1. Na3CeU2P6 in C2/m: ML-r2SCAN meta-GGA predicted band gap 0.62 eV
2. tetragonal PbTiO3(210)/chalcopyrite MgGeP2(001) stack: ML-r2SCAN+rVV10 (remark: this method failed a lab check) work of separation 1.43 J/m²
3. C6H11N3 in C2/c: ML-r2SCAN meta-GGA hole mass 5.8 m_e
4. LiMgP in P-43m: ML-r2SCAN meta-GGA shear modulus 44.2 GPa